None of the values below was calculated or measured; each is a machine-learned estimate of what the named method would yield. Some random noise has been added.

Based on ML-predicted HSE06, the total cluster binding energy for a vacancy decorated with one P and three Sb on adjacent substitutional sites in Si (remark: all defects neutral) is estimated at about 6.3 eV.
The ML-predicted HSE06 value of the pair binding energy (energy of the isolated neutral defects minus that of the neutral pair) for a defect pair in germanium with B substituting for Ge next to B on a host lattice site is -0.5 eV.
Method: ML-predicted HSE06; property: binding energy (cost of moving the two defects far apart, all species neutral); structure: Cr on the Si sublattice directly beside a substitutional Mo atom in silicon; value: about 1.7 eV.
Applied to a complex of the Mg-on-Ge substitution and a vacant Si site at nearest-neighbour separation in SiGe (F-43m) (remark: all defects neutral), ML-predicted HSE06 gives the pair binding energy as about 2.40 eV.
The table lists the ML-predicted HSE06 neutral binding energy (referenced to the two isolated neutral defects, positive if pairing is favoured) for substitutional Ni and interstitial Cu in adjacent positions in the silicon lattice as 1.73 eV.
Evaluating the defect binding energy (pair and separate parts all uncharged, positive means bound) for the Ru_i defect next to a substitutional Mo atom in germanium with ML-predicted HSE06 gives 1.88 eV.
